Estimates, from a fitted model

Bear in mind that Co3Te4 (Fd-3m) has an ML-estimated hardness H of 2.50 GPa.
The ML-estimated thermal conductivity of AsBr3O is close to 0.76 W/(m K).